Estimated by a model fitted to DFT

monoclinic HfO2, Lu atom occupying a Hf site paired with Mn at a Hf site
functional: estimated HSE06
remark: shallow levels aren't counted
energy of the -1/-2 transition above the valence band top: 2.1 eV